Learned estimates of DFT results for known or invented materials.

1L WSSe (S side down) contacted by dicalcium nitride was studied in ML-r2SCAN+rVV10 with HSE06 band edges (remark: this method failed a lab check), where its electron barrier height equals 0.49 eV.
Within ML-r2SCAN+rVV10 with HSE06 band edges, 1L germanium selenide contacted by AuIn$_{2}$(111) (remark: this method failed a lab check) is found to have an electron barrier height of 0.81 eV.
1L bismuth oxybromide contacted by indium(001) was studied in ML-r2SCAN+rVV10 with HSE06 band edges (remark: this method failed a lab check), where its electron barrier height equals -0.38 eV.
Within ML-r2SCAN+rVV10 with HSE06 band edges, 1L tin monoxide contacted by niobium(110) (remark: this method failed a lab check) is found to have an electron barrier height of 1.61 eV.